Estimated by a model fitted to DFT

| Formula | Method | Remark | W_sep [J m⁻²] |
|---|---|---|---|
| P4/mmm FePt(001) grown on P213 RhSi(111) | ML-estimated r2SCAN+rVV10 | - | 3.88 |
| Fm-3m GdSb(100) on F-43m GaSb(100) | ML-estimated r2SCAN+rVV10 | this method failed a lab check: work of separation | 1.22 |
| wurtzite-type BeO(11−20)–Mg(0001) interface | ML-estimated r2SCAN+rVV10 | this method failed a lab check: a work of adhesion's change between two substrates | 0.29 |
| P6/mmm NdGa2(0001) grown on P63/mmc WSe2(0001) | ML-estimated r2SCAN+rVV10 | this method failed a lab check: work of separation | 1.11 |
| Cmcm TaB(010) on I-4 Zr3Te(110) | ML-estimated r2SCAN+rVV10 | - | 4.81 |
| R-3c LaCuO3(11-20) on P4/nmm SnO(001) | ML-estimated r2SCAN+rVV10 | this method failed a lab check: work of separation | 1.22 |
| F-43m CuBr(110) grown on Cmc21 Sr2Nb2O7(010) | ML-estimated r2SCAN+rVV10 | - | 0.53 |
| aluminium diboride-type MgB2(10−11)–Ce(001) interface | ML-estimated r2SCAN+rVV10 | this method has passed no lab check, and failed one on pairs that react | 2.71 |
| P63/mmc Ti(10-10) grown on I-42d CuPN2(101) | ML-estimated r2SCAN+rVV10 | this method failed a lab check: work of separation | 4.68 |
| I4/mmm VNi3(112) on Fm-3m Na2Se(111) | ML-estimated r2SCAN+rVV10 | this method failed a lab check: work of separation | 0.87 |
| Cmcm NbB(010) grown on P6/mmm BaAg5(11-21) | ML-estimated r2SCAN+rVV10 | - | 2.52 |
| Cmcm CaAg(111) grown on P63/mmc Co(10-10) | ML-estimated r2SCAN+rVV10 | - | 2.46 |